ML-r2SCAN+rVV10 gives a neutral vacancy on the Te sublattice (V_Te) in tetragonal mercury beryllium telluride (HgBeTe2) (No. 122) (in the tellurium-rich limit) a formation enthalpy of 2.02 eV.

ML-r2SCAN gives the (131) surface plane of monoclinic scandium titanium nitride (ScTi2N3) (No. 12) a surface energy σ of 1.46 J m-2.

ML-r2SCAN predicts that Ni0.37Mo0.29Ta0.18Al0.16 metallic glass (remark: a learned potential made the glass; the modulus is about 15% above a fully relaxed glass's) has a modulus of elasticity of 155 GPa.

ML-r2SCAN+rVV10 gives trigonal Ba2CS2 (No. 164) an E_form of -1.68 eV/atom.

ML-r2SCAN+rVV10 with HSE06 band edges predicts that Ti2AlN(0001) (P6_3/mmc)/CdS(111)A (F-43m) (remark: this method failed a lab check) has a Schottky barrier Φn of 0.15 eV.

ML-r2SCAN gives hexagonal vanadium indium aluminum carbide (V4InAlC2) (No. 187) a bulk modulus B of 171 GPa.

ML-r2SCAN predicts that Pt3Pb on amorphous HfO2 (remark: a learned potential made the glass) has a rigid work of separation of 0.79 J m-2.

ML-r2SCAN+rVV10 gives Rb2Pu2TiS6 (P21/c) a predicted band-gap energy of 0.18 eV.